Estimates, from a fitted model

# ML-estimated formation enthalpy [eV/atom]; ML-estimated coefficient of thermal conductivity [W/(m K)]; ML-estimated modulus of elasticity [GPa]; ML-estimated melting point [K]
Br1 Pt1 is -0.21, 9, 29.6, 778
CuBi2 (Pa-3) is 0.05, 20, 56, 646
P7 Se1 is -0.07, 4.9, 45.1, 758
Ni2 O5 Se1 is -1.11, 5.9, 138, 1466
YB5.723Br0.177 is -0.50, 36, 199, 2612
Cl3 I4 Pb2 Pr1 is -1.34, 0.35, 24.8, 776
Al4 Ge2 Mg1 Te3 is -0.45, 3.1, 55, 1179
CsBr0.7Cl0.3 is -2.16, 0.72, 21.8, 881
GdCo0.69Sr0.31O2.968 is -2.82, 3.0, 185, 1924
Br12 Fe5 is -0.75, 1.7, 23.1, 710
Sb2 Sr3 is -1.14, 1.3, 46.8, 1695
Ni1 Sb1 Zr2 is -0.78, 12, 166, 1891
C3 Ga8 (P63/m, no. 176) is 0.07, 15, 140, 908
Co1 K1 is 0.23, 23, 12.5, 695
Cd3 Mg3 Pt3 Rh1 is -0.51, 60, 114, 1288
Be1 Rb2 S2 is -1.33, 1.2, 30.5, 1119
Ba1 C2 Cd1 O6 is -2.04, 2.1, 69, 1336
Cu2 Pd1 is -0.11, 220, 130, 1323
B2 N4 Sr3 is -1.22, 3.3, 78, 1605
NbFe4B3C3O7 is -1.46, 6.5, 207, 1553
Cd2NiBr6 is -0.91, 1.2, 27.1, 806
Cu3 Ti1 is -0.08, 28, 144, 1313
F18 Si3 Tl2 is -2.83, 1.6, 39.8, 535
La2 Pb1 (Pnma, no. 62) is -0.64, 2.2, 58, 1680